triclinic Gd3Bi5O12 in P1, #1 was studied in ML-r2SCAN meta-GGA, where its d ln M/d ln V equals -0.01.

A P-for-As substitution (P_As) in monoclinic BaGa2As2 in P2/m, #10 (in the growth regime where the defect forms most readily) was studied in ML-r2SCAN with HSE06 band edges (remark: further charges may be stable), where its formation energy at the VBM for charge state 0 equals 0.04 eV.